# Properties predicted by machine learning for known or invented materials (not simulated directly)

compound; space group; functional; bulk modulus B [GPa]
TlNbO(As2O7); C2/c; ML-r²SCAN; 43
Bi4PS2; Cmcm, no. 63; ML-r²SCAN; 44